Surrogate-model predictions

We ran ML-estimated r2SCAN+rVV10 on ScNiSb(100) [F4̄3m] deposited on BaSnO₃(110) [Pm3̄m] and found that its interfacial work of separation is 2.4 J/m2.

We ran ML-estimated r2SCAN+rVV10 on NbO(110) [Pm3̄m] deposited on Ba₃SnO(100) [Pm3̄m] and found that its interfacial work of separation is 1.3 J/m2.

We ran ML-estimated r2SCAN+rVV10 on R-3m PtCoO2(11-20) on Fm-3m Al(111) and found that its interfacial work of separation is 3.3 J/m2.

When FePt(001) [P4/mmm] deposited on HfSe₃(001) [P2₁/m] is calculated with ML-estimated r2SCAN+rVV10 (remark: this method failed a lab check: work of separation), the interfacial work of separation is 2.3 J/m2.